Pd (space group Fm-3m), dilute Ni solute by ML-r2SCAN meta-GGA -> solution enthalpy referenced to the pure solute element 0.03 eV
Hf (space group P63/mmc), dilute Ga solute by ML-r2SCAN meta-GGA -> solution enthalpy referenced to the pure solute element -0.61 eV
In (space group #139), dilute Bi solute by ML-r2SCAN meta-GGA -> solution enthalpy referenced to the pure solute element 0.36 eV
Ir (space group #225), dilute V solute by ML-r2SCAN meta-GGA -> solution enthalpy referenced to the pure solute element -2.01 eV